Machine-learning estimates, not calculations

Q: What does ML-predicted HSE06 give for a nearest-neighbor Mg_Zr–Mg_Zr pair in ordered Hf0.5Zr0.5O2 (#7) (ordered alloy) (remark: shallow levels aren't counted)?
A: The transition level ε(0/−2) measured from the VBM is 1.42 eV.

Task: estimate the ML-HSE06 result for a nearest-neighbor Li_Al–Si_O pair in alpha-aluminum oxide (remark: shallow levels aren't counted).
Answer: transition level ε(+4/+3) measured down from the CBM 6.2 eV

Task: estimate the surrogate HSE06 result for interstitial tungsten diffusion in tetragonal zirconium dioxide (net charge +6).
Answer: migration barrier 3.13 eV

Q: What does surrogate HSE06 give for a nearest-neighbor Ag_Zn–Cr_i pair in wurtzite zinc oxide (remark: shallow levels aren't counted)?
A: The transition level ε(+1/0) measured from the VBM is 2.07 eV.

Q: What does estimated HSE06 give for a nearest-neighbor Ag_Si–Ag_Si pair in diamond cubic silicon (remark: shallow levels aren't counted)?
A: The transition level ε(−1/−2) measured from the VBM is 1.05 eV.

Q: What does estimated HSE06 give for a nearest-neighbor Cl_O–F_O pair in anatase titanium dioxide (#141)?
A: The pair binding energy ((Cl_O-F_O)⁺⁸ from Cl_O⁺⁷ + F_O⁺¹, isolated defects minus complex) is -0.52 eV.

Q: What does ML-HSE06 give for a nearest-neighbor Ca_Ga–N_i pair in α-gallium nitride (remark: shallow levels aren't counted)?
A: The transition level ε(+1/0) measured from the VBM is 0.96 eV.

Task: estimate the ML-predicted HSE06 result for a nearest-neighbor P_O–Si_Zn pair in InGaZnO4 (IGZO) (#10) (ordered alloy).
Answer: pair binding energy ((P_O-Si_Zn)⁺¹ from P_O⁻¹ + Si_Zn⁺², isolated defects minus complex) 1.12 eV

Q: What does ML-predicted HSE06 give for a nearest-neighbor P_Si–Co_i pair in 4H-silicon carbide?
A: The pair binding energy (neutral pair from neutral constituents, isolated defects minus complex) is 0.92 eV.

Q: What does estimated r²SCAN give for vacancy-mediated vanadium diffusion on the germanium sublattice in diamond-cubic germanium (net charge 0)?
A: The migration barrier is 1.21 eV.

Task: estimate the ML-HSE06 result for a nearest-neighbor Cu_i–Na_i pair in cubic scandia (#206) (remark: shallow levels aren't counted).
Answer: transition level ε(+4/+3) measured down from the CBM 5.46 eV

Task: estimate the ML-predicted HSE06 result for Hf on Be's site next to K on Be's site in wurtzite BeO (P63mc).
Answer: pair binding energy ((Hf_Be-K_Be)⁻³ from Hf_Be⁻² + K_Be⁻¹, isolated defects minus complex) -0.22 eV

Q: What does ML-predicted r²SCAN give for V_Ga-mediated Sr_Ga diffusion in β-gallium(III) oxide (net charge -4)?
A: The migration barrier is 2.34 eV.

Q: What does surrogate HSE06 give for a nearest-neighbor W_Hf–Mn_i pair in monoclinic hafnia (#14)?
A: The pair binding energy ((W_Hf-Mn_i)⁺⁵ from W_Hf⁺² + Mn_i⁺³, isolated defects minus complex) is -0.95 eV.

Q: What does estimated HSE06 give for I on N's site next to interstitial Fe in wurtzite AlN (P63mc)?
A: The pair binding energy ((I_N-Fe_i)⁺¹ from I_N⁺¹ + Fe_i⁰, isolated defects minus complex) is 0.52 eV.

Q: What does estimated HSE06 give for a nearest-neighbor Be_Ga–Ni_i pair in CuAu-type In0.5Ga0.5As (ordered alloy) (remark: shallow levels aren't counted)?
A: The transition level ε(0/−1) measured from the VBM is 0.44 eV.

Q: What does ML-predicted HSE06 give for a nearest-neighbor Li_i–O_i pair in zincblende Si0.5Ge0.5 (ordered alloy)?
A: The pair binding energy ((Li_i-O_i)⁺¹ from Li_i⁺¹ + O_i⁰, isolated defects minus complex) is 0.35 eV.

Q: What does ML-HSE06 give for tin on the oxygen site adjacent to vanadium at an interstitial site in cassiterite (tin dioxide)?
A: The pair binding energy ((Sn_O-vanadium_i)⁺³ from Sn_O⁺¹ + vanadium_i⁺², isolated defects minus complex) is 1.07 eV.

Q: What does surrogate HSE06 give for a nearest-neighbor C_i–Co_i pair in zincblende gallium arsenide (remark: shallow levels aren't counted)?
A: The transition level ε(0/−1) measured from the VBM is 1.3 eV.

Q: What does ML-HSE06 give for In on B's site next to a vacancy of B in cubic BAs (F-43m)?
A: The pair binding energy (n-type limit, EF = Ec, isolated defects minus complex) is 0.63 eV.

Q: What does ML-HSE06 give for Se on O's site next to interstitial Na in ceria (CeO2) (Fm-3m) (remark: shallow levels aren't counted)?
A: The transition level ε(+3/+1) measured from the VBM is 1.29 eV.

Task: estimate the ML-HSE06 result for a nearest-neighbor F_N–O_N pair in sinoite (disilicon dinitride oxide).
Answer: pair binding energy (neutral pair from neutral constituents, isolated defects minus complex) 1.03 eV

Q: What does ML-estimated HSE06 give for a nearest-neighbor V_O–K_i pair in argutite (germania) (remark: shallow levels aren't counted)?
A: The transition level ε(+3/+1) measured from the VBM is 2.07 eV.

Task: estimate the ML-predicted HSE06 result for a nearest-neighbor Mg_B–V_B pair in h-boron nitride (#194).
Answer: pair binding energy ((Mg_B-V_B)⁻² from Mg_B⁻¹ + V_B⁻¹, isolated defects minus complex) 1.32 eV